Estimated by a model fitted to DFT

monoclinic HfO2, extra, interstitial Na atom beside P substituting for Hf | ML-estimated HSE06 | binding energy (positive if they attract) (P_Hf(-3) + Na_i(+1) → P_Hf–Na_i(-2)): 1.79 eV
θ-Al2O3 [C2/m], C on Al's site next to interstitial Co | surrogate HSE06 | binding energy (positive if they attract) (C_Al(+1) + Co_i(+1) → C_Al–Co_i(+2)): 0.61 eV
silicon, complex of the B-on-Si substitution and substitutional Pd on the Si site at nearest-neighbour separation | surrogate HSE06 (remark: shallow levels aren't counted) | +1/0 charge-state transition energy above the VBM: 0.31 eV
4H-SiC, Au_C–V_C pair carrying total charge -1 | estimated r2SCAN | rate-limiting migration barrier: 4.53 eV